Properties predicted by machine learning (not simulated directly)

Si2BiRh3Se11 (space group P-3m1) / ML-DFT (r2SCAN) / electronic density of states N(E_F) with SO coupling 0.401 per eV per atom
Sc₂MgV (space group No. 123) / ML-DFT (r2SCAN) / max. atomic-sphere spin moment m_s 2.49 μB
Y₃I₂S (space group No. 194) / ML-DFT (r2SCAN) / ω_p,max 2.57 eV
AcReCdH₆ (space group No. 216) / ML-r2SCAN + spin-orbit coupling / conduction-band spin splitting Δ_c 2.6 meV
Mg₅Pt₂(101̄1) surface (space group No. 194) / ML-DFT (r2SCAN) / half the trace of the surface stress tensor (tensile positive) 0.93 N/m
Na₂AlSbTe₄ (space group No. 82) / ML-r2SCAN+rVV10 / energy of formation including the spin-orbit interaction -0.60 eV per atom
TiAl₂ (space group No. 65), neutral Al-site vacancy, in the aluminum-rich limit / ML-DFT (r2SCAN) / unrelaxed E_form 2.23 eV
BaZn₂As₂O₈ (space group No. 148) / ML-r2SCAN shifted to the HSE06 gap / refractive index in the long-wavelength limit 1.79
InWN₃ (space group No. 61), Pm at the In position / ML-hybrid DFT (HSE06) (remark: further charges may be stable; 4f levels left out) / E_c − ε(1−/0) 0.01 eV
Pt₅InGe (space group No. 123) / ML-DFT (r2SCAN) / spin-orbit-corrected cohesive energy E_coh 4.96 eV per atom
WN₂ (space group No. 224), at a temperature of 300 K / ML-DFT (r2SCAN) / median speed of heat-carrying phonons 3.04 km/s
Cr5O6 (space group P-31c) / ML-DFT (r2SCAN) / worst-axis resistivity scaling figure of merit ρ_0 × λ 93 ×10⁻¹⁶ Ω m²
Ac₆Si₂Bi (space group No. 71) / ML-DFT (r2SCAN) / cohesion energy 4.21 eV per atom
junction between Zn₀.₈₇₅Mg₀.₁₂₅S₀.₉₃₇₅Te₀.₀₆₂₅ and AlAsSb (Sb fraction 0.1875) grown on AlAs₀.₀₆₂₅P₀.₉₃₇₅(110) / ML-HSE06 + spin-orbit coupling / predicted bandgap of Zn₀.₈₇₅Mg₀.₁₂₅S₀.₉₃₇₅Te₀.₀₆₂₅ 2.93 eV
La₉In₉NiPd₂Pt₆ (space group No. 164) / ML-DFT (r2SCAN) / ratio of bulk modulus to shear modulus 2.85
Be₃W₂O₉ (space group No. 167), at a temperature of 300 K / ML-DFT (r2SCAN) / median free path of the heat carriers 61 nm